Learned estimates of DFT results for possibly hypothetical materials (not first-principles results)

We ran ML-r²SCAN+U+rVV10 on C16H20GaSr2O18 (space group P-1, no. 2) and found that its hole mass is 13.6 m_e.

When a (203)-oriented surface of Pd8CuAg2 (space group C2/m, no. 12) is calculated with ML-r2SCAN meta-GGA, the work function is 5.03 eV.

We ran ML-r²SCAN with HSE06 band edges on a tellurium monovacancy in Li2CuTaTe4 (space group P-42m, no. 111) (remark: further charges may be stable) and found that its transition level above valence band (+1/0) is 0.61 eV.

We ran ML-r²SCAN with HSE06 band edges on antisite yttrium on the neptunium sublattice in Na3Y3NpS8 (space group R-3m, no. 166) (remark: further charges may be stable) and found that its transition level above valence band (0/-1) is 0.82 eV.

We ran ML-r²SCAN with HSE06 band edges on La2Ni3 deposited on InAs(001) (remark: this method failed a lab check) and found that its electron barrier is -0.69 eV.

When ZnBe5N4 (space group P3m1, no. 156) is calculated with ML-GGA-PBEsol, the bulk modulus is 202 GPa.

We ran ML-r²SCAN with HSE06 band edges on C on P's site in FeP4 (space group P21/c) (remark: further charges may be stable) and found that its transition level above valence band (0/-1) is 0.80 eV.

When LiOBr (space group Pmmn, no. 59) is calculated with ML-r²SCAN+U+rVV10 and HSE06, the static dielectric constant is 12.5.